Machine-learning estimates for known or invented materials (not simulated directly):

| Crystal | Method | Interface energy [J/m²] |
|---|---|---|
| TiIr on ZnO(000-1) | ML-r2SCAN | -2.90 |
| ZrPd3 on 4H-SiC(000-1) | ML-r2SCAN | 1.52 |
| Ir2P on ZnSe(110) | ML-r2SCAN | 1.20 |
| Ti5Ge3 on InGaAs2(001) | ML-r2SCAN | 0.27 |